Machine-learning estimates, not calculations

Compound  Space group  Case  Theory  Remark  Result
α-quartz SiO2  P3221  S in place of one O atom beside Ag on the Si site  estimated HSE06  -  neutral complex dissociation energy 4.32 eV
monoclinic HfO2  -  single W atom replacing Hf directly beside one As atom in place of a host Hf atom  ML-estimated HSE06  -  binding energy (positive if they attract) (As_Hf(-3) + W_Hf(0) → As_Hf–W_Hf(-3)) 0.4 eV
4H-SiC  P63mc  complex of a Co atom at an interstitial site and an extra, interstitial N atom  surrogate HSE06  -  binding energy with pair and constituents neutral 2.37 eV
LaAlO3  -  Hf interstitial in the +2 charge state, rhombohedral  estimated r2SCAN  -  migration barrier 1.63 eV
silicon  -  substitutional In on the Si site directly beside an extra Mn atom between lattice sites  ML-predicted HSE06  -  reaction energy gain for In_Si(-1) + Mn_i(+1) → In_Si–Mn_i(0) 0.71 eV
zinc-blende InP  -  Mg at an In site next to a Na_i interstitial  ML-predicted HSE06  -  binding energy (positive if they attract) (Fermi level at the valence band's top) 0.39 eV
rutile SnO2  P42/mnm  Nb on Sn's site next to Si on O's site  estimated HSE06  shallow levels aren't counted  transition level below conduction band (+3/+1) 1.01 eV
wurtzite GaN  P63mc  Fe_Ga-Hf_Ga pair  ML-HSE06  -  binding energy for Fe_Ga(0) + Hf_Ga(+1) → Fe_Ga–Hf_Ga(+1) 0.09 eV